a GaAs/InP0.25As0.75 heterostructure on GaAs0.375Sb0.625(110) was studied in ML-HSE06+SOC (remark: this method failed a lab check), where its electron barrier from the first layer into the second equals 0.04 eV.